According to ML-r²SCAN with hybrid band edges, a ML MoS<sub>2</sub> channel with an a-Hf<sub>0.9</sub>Sc<sub>0.1</sub>O<sub>1.67</sub>N<sub>0.19</sub> dielectric (remark: a learned potential made the glass; this method failed a lab check) has an electron barrier height of 2.3 eV.